# Learned estimates of DFT results (not first-principles results)

Y7ZrAgO7F12 (P21/c) by ML-HSE06 with spin-orbit coupling where it matters, averaged at 300 K, over all directions -> ⟨m_h*⟩ (HSE06) 5 m_e
NaDyTe2 (R-3m) by ML-r2SCAN meta-GGA -> hole effective mass m_h* 0.5 m_e